Estimates for ideal, clean interfaces

[ML-predicted r²SCAN+rVV10] InBi(001)/Cr5B3(001): work of separation = 2.4 J/m²
[ML-predicted r²SCAN+rVV10] YB12(110)/Au(100): work of separation = 2.8 J/m²
[ML-predicted r²SCAN+rVV10] Cmcm Zr3AlN(001) on Im-3m Li(110): work of separation = 1.8 J/m²
[ML-predicted r²SCAN+rVV10] Ti3Ge(110)/CaPtO3(110) (remark: this method failed a lab check: work of separation): work of separation = 5.2 J/m²
[ML-predicted r²SCAN+rVV10] PdGe(011)/PbO(100) (remark: this method failed a lab check: work of separation): work of separation = 0.5 J/m²
[ML-predicted r²SCAN+rVV10] P-3m1 SrMg2Bi2(10-11) on Pbam Bi2Al4O9(010): work of separation = 0.7 J/m²
[ML-predicted r²SCAN+rVV10] CuPd(110) on Sr-ended SrMoO3(001) (cubic perovskite structure) (remark: this method has passed no lab check, and failed one on pairs that react): work of separation = 1.5 J/m²
[ML-predicted r²SCAN+rVV10] P-3m1 PtTe2(0001) on R-3m MgCN2(01-12) (remark: this method failed a lab check: work of separation): work of separation = 0.3 J/m²
[ML-predicted r²SCAN+rVV10] MgB9N(0001)/La4Ti3O12(0001): work of separation = 1.2 J/m²
[ML-predicted r²SCAN+rVV10] Nb3B4(101)/As(0001): work of separation = 2 J/m²
[ML-predicted r²SCAN+rVV10] YB4(001)/Ag2BaGeS4(001) (remark: this method failed a lab check: work of separation): work of separation = 2.3 J/m²
[ML-predicted r²SCAN+rVV10] NbIr3(110)/FePt(100): work of separation = 6.6 J/m²